Machine-learning estimates, not calculations

{"compound": "zinc-blende GaAs", "space_group": "F-43m", "system": "As_Ga-F_i pair", "method": "ML-HSE06", "binding energy in the neutral charge state [eV]": 1.23}
{"compound": "C", "space_group": "Fd-3m", "system": "1NN complex of Ti substituting for C with interstitial Li", "method": "surrogate HSE06", "remark": "shallow levels aren't counted", "transition level above valence band (0/-1) [eV]": 4.52}
{"compound": "4H-SiC", "space_group": "P63mc", "system": "Ta substituting for Si paired with a single H interstitial at nearest-neighbour distance", "method": "ML-HSE06", "remark": "shallow levels aren't counted", "CBM-referenced depth of ε(+2/0) [eV]": 1.98}
{"compound": "Hf0.5Zr0.5O2 in hafnia's polar orthorhombic form, with Hf and Zr in alternate (001) planes", "system": "Ge on the Zr site beside Al on the Zr site", "method": "ML-HSE06", "remark": "shallow levels aren't counted", "transition level above valence band (0/-1) [eV]": 1.08}
{"compound": "tetragonal ZrO2", "system": "I_O + V_O complex [-1]", "method": "surrogate HSE06", "hopping barrier for long-range diffusion [eV]": 3.34}
{"compound": "rutile TiO2", "system": "interstitial P atoms in charge state -1", "method": "ML-predicted r2SCAN", "migration energy [eV]": 1.18}
{"compound": "θ-Al2O3", "system": "B on Al's site next to Si on Al's site", "method": "estimated HSE06", "remark": "shallow levels aren't counted", "thermodynamic +1/-1 level above the valence band [eV]": 5.88}
{"compound": "YF3", "space_group": "Pnma", "system": "boron migration by the interstitial mechanism, orthorhombic, charge -1", "method": "ML-estimated HSE06", "rate-limiting migration barrier [eV]": 1.11}